Predictions of a model fitted to DFT for materials that may not exist.

When SmDy2AgTe2P2 (#160) is calculated with ML-HSE, the electronic polarisability is 36.0 Å³ per formula unit.